Estimates for ideal, clean interfaces

ML-predicted r2SCAN+rVV10 run on rhombohedral Ni₃S₂ (213̄1)/orthorhombic CaBr₂ (010) (remark: this method failed a lab check: work of separation) finished: work of separation = 0.31 J m⁻²
ML-predicted r2SCAN+rVV10 run on delafossite PtCoO₂ (0001)/pyrite-type PdAs₂ (110) finished: work of separation = 3.98 J m⁻²
ML-predicted r2SCAN+rVV10 run on α-MoGe₂ (100)/hexagonal Ho (0001) finished: work of separation = 3.37 J m⁻²
ML-predicted r2SCAN+rVV10 run on α-Ga (100)/fcc Rh (110) finished: work of separation = 4.43 J m⁻²
ML-predicted r2SCAN+rVV10 run on rhombohedral B₁₃C₂ (011̄2)/orthorhombic BaBr₂ (001) (remark: this method failed a lab check: work of separation) finished: work of separation = 0.93 J m⁻²
ML-predicted r2SCAN+rVV10 run on cubic LaMg₂ (100)/orthorhombic Ba₃P₄ (100) (remark: this method failed a lab check: work of separation) finished: work of separation = 1.55 J m⁻²
ML-predicted r2SCAN+rVV10 run on P63/mmc C(0001) on P6/mmm BaAg5(0001) finished: work of separation = 0.66 J m⁻²
ML-predicted r2SCAN+rVV10 run on rhombohedral Sb (0001)/cubic CdSe (111)A (remark: this method failed a lab check: work of separation) finished: work of separation = 0.38 J m⁻²